crystalline W3Ag on HfO2, interfacial oxygen 2 nm⁻²; ML-DFT-r2SCAN (remark: a learned potential made the glass; this method failed a lab check); effective workfunction Φ_eff 4.2 eV
SrCa2NiAu (space group Amm2); ML-DFT-r2SCAN; ρ(300 K) 22 μΩ-cm
GdLu3S6 (space group No. 11); ML-DFT-HSE06; predicted band gap Eg 1.8 eV
(130) ZrZn2Si surface (space group No. 63); ML-DFT-r2SCAN; work function Φ 4.3 eV
a-GaGeSbSe (atomic ratio Ga:Ge:Sb:Se = 5:24:15:56); ML-r2SCAN+rVV10 (remark: a learned potential made the glass); volumetric mass density 4.8 g/cm^3
Hf2RhAu6 (space group C2/m); ML-DFT-r2SCAN; formation enthalpy -0.5 eV atom⁻¹
RhCu (space group No. 221); ML-r2SCAN, from the Fermi surface; average unscreened plasma frequency 6.8 eV
monolayer PtTe2 on Cd(10-10); ML-r2SCAN+rVV10 with HSE06 band edges (remark: this method failed a lab check); n-type SBH 0.7 eV
Ru in Ni at 800 K; ML-DFT-r2SCAN; Gibbs free energy of grain boundary segregation -0.2 eV
K6Li4Hf5Mg5O20 (space group No. 63); ML-DFT-r2SCAN; hole effective mass mp* 3 m_0
(110) Zr9Zn3Fe6Co17 surface (space group No. 36); ML-DFT-r2SCAN; specific surface energy 2.3 J m⁻²
SnMoO4 (space group No. 33); ML-DFT-r2SCAN; compression modulus 73 GPa
RbLuSe2(11-20)/ZnO(0001)B, lattice match 2; ML-r2SCAN+rVV10 with HSE06 band edges; valence band offset of the film with respect to the substrate 1.4 eV
(101) Na2Mg14Nb5ZnSb2 surface (space group No. 140); ML-DFT-r2SCAN; specific surface energy 0.9 J m⁻²
PdCoO2(01-12) on an AlF3(11-20) substrate; ML-r2SCAN+rVV10 (remark: this method failed a lab check); work per unit area to separate the interface into two free surfaces 0.8 J m⁻²
Al(111)/rutile-structured GeO2(101); ML-r2SCAN+rVV10 with HSE06 band edges; n-type SBH 0.3 eV
NaTbP2O7·2H2O (space group No. 14); ML-DFT-r2SCAN; formation enthalpy -2.3 eV atom⁻¹
TbBi2O4Br (space group No. 119); ML-DFT-r2SCAN; hole effective mass mp* 1.1 m_0
β-Al1.5Ga0.5O3/β-Al0.5In0.5GaO3 on β-Al0.5Ga1.5O3(001); an ML model of a dielectric-dependent hybrid with spin–orbit coupling (remark: this method failed a lab check); conduction band offset of the second layer with respect to the first layer -1.4 eV
LaScO3–PbSnO3 heterointerface, pseudomorphic on Sr0.5Ca0.5ZrO3(001); an ML model of a dielectric-dependent hybrid with spin–orbit coupling (remark: this method failed a lab check); conduction band offset of the second layer with respect to the first layer -2.6 eV
In0.125Al0.375Ga0.5As0.125Sb0.875–GaPSb (56.25% Sb) heterointerface, pseudomorphic on GaAs(001); ML-HSE06 with spin–orbit coupling (remark: this method failed a lab check); valence band offset of the first layer with respect to the second layer 0.4 eV
film of Zr3In on CdTe(110); ML-r2SCAN with HSE06 band edges (remark: this method failed a lab check); n-type SBH 0.0 eV
Sc2Pa3Sb2N5 (space group C2/m); ML-DFT-r2SCAN; ρ(300 K) 61 μΩ-cm
LiZnIn3P4 (space group No. 23); ML-DFT-r2SCAN; ε_elec from r2SCAN 10
Ni(111)/MoSi-terminated Mo3Si(001); ML-r2SCAN+rVV10 (remark: this method failed a lab check); reversible work per unit area to separate the interface into two free surfaces 4.3 J m⁻²
Pm-3m Ba3SnO(111) on I-42d CuInTe2(103); ML-r2SCAN+rVV10 with HSE06 band edges (remark: this method failed a lab check); n-type SBH 0.3 eV
Y(0001)/ML HfS2 contact; ML-r2SCAN+rVV10 with HSE06 band edges (remark: this method failed a lab check); n-type SBH 0.3 eV
FeRu2Te (space group No. 225); ML-DFT-r2SCAN; formation enthalpy 0.2 eV atom⁻¹
Zr0.8Sr0.2O1.8/GaN insulator-semiconductor interface; ML-r2SCAN with hybrid band edges (remark: a learned potential made the glass; this method failed a lab check); electron injection barrier 1.6 eV
SrHf0.75Sn0.25O3/LaScO3 on Ba0.5Pb0.5HfO3(001); an ML model of a dielectric-dependent hybrid with spin–orbit coupling (remark: this method failed a lab check); valence band offset of the first layer with respect to the second layer -0.6 eV
Hf5Ti7O24 (space group No. 7), Ti_Hf + Hf_Ti antisite pair, charge: 0; ML-DFT-r2SCAN; total energy change on exchanging the positions of two nearby atoms 0.0 eV
Td-WTe2/ML SnSe2 contact; ML-r2SCAN+rVV10 with HSE06 band edges (remark: this method failed a lab check); n-type SBH 0.2 eV